README: all listed values are machine-learned estimates of what the stated method would give and should not be cited as calculations or measurements. Some random noise has been added.

The ML-predicted r2SCAN+rVV10 number for the work of separation (relaxed separated slabs minus the joined interface, per unit area, with the impurity on its preferred side) of ζ-Fe2N-type Mo2C(101) covered first with N at a coverage of 0.57 ML and then with Pd(111) (remark: this method has passed no lab check, and failed one on pairs that react) is 2.08 J/m².
The table lists the ML-predicted r2SCAN+rVV10 relaxed work of separation (cost per unit area of detaching the film, with the impurity on the more favourable face) for the Ir(111)/rock salt-type KCl(001) boundary decorated with 5.1 atoms of Si per square nanometre (remark: this method failed a lab check: a work of adhesion's change between two substrates) as 0.43 J/m2.
The ML-predicted HSE06 prediction for the binding energy (neutral pair relative to its separate neutral parts, positive if bound) of a defect pair in silicon with the Ni_i defect next to the Nb-on-Si substitution is 0.7 eV.
The table lists the ML-predicted HSE06 neutral-state binding energy for the O interstitial paired with substitutional H at nearest-neighbour distance in germanium as 1.41 eV.
The entry for an interstitial Pd atom in the first coordination shell of the Re_Si substitutional defect in silicon records the ML-predicted HSE06 defect binding energy (pair and separate parts all uncharged, positive means bound) as about 2.3 eV.
Checked the ML-predicted r2SCAN segregation energy for a single H interstitial placed at the WGe2-on-Si(001) interface (remark: an idealized interface) and got -0.82 eV.
With the ML-predicted r2SCAN functional, the interfacial dopant segregation energy for one Mo atom in an interstitial position at the interface between CuS2 and Si(110) (remark: an idealized interface) works out to about -1.7 eV.
